Machine-learning estimates, not calculations

theta-Al2O3, Zn-Cu pair (Zn_Al–Cu_i) by ML-hybrid DFT (HSE06) => association energy (> 0 is attractive) for EF at the VBM 0.52 eV
Y2O3 [Ia-3], Ar migration by the interstitial mechanism, bixbyite, charge 0 by ML-predicted hybrid DFT (HSE06) => migration barrier 0.98 eV
sinoite (Si2N2O), O-Si pair (ON–SiN) by estimated hybrid DFT (HSE06) => association energy (> 0 is attractive) for EF at the CBM -0.6 eV
CaF2 [Fm-3m], Si migration by the interstitial mechanism, fluorite-type, charge 0 by estimated DFT (r2SCAN) => migration barrier 0.85 eV